Machine-learning estimates, not calculations

We ran ML-r2SCAN+rVV10 on P4/mcc TaTe4(110) on Pnma HfSi(001) and found that its ideal work of separation is 1.11 J m⁻².
When tetragonal AlGaAs2(100) [zincblende (110)] grown on defect chalcopyrite zinc indium selenide (100) is calculated with ML-r2SCAN+rVV10, the ideal work of separation is 0.62 J m⁻².
We ran ML-r2SCAN+rVV10 on α-Ga(001) grown on tetragonal diplatinum silicide (100) and found that its ideal work of separation is 2.26 J m⁻².
We ran ML-r2SCAN+rVV10 on tetragonal AgLaOS(001) grown on tetragonal bismuth oxyiodide (001) and found that its ideal work of separation is 0.68 J m⁻².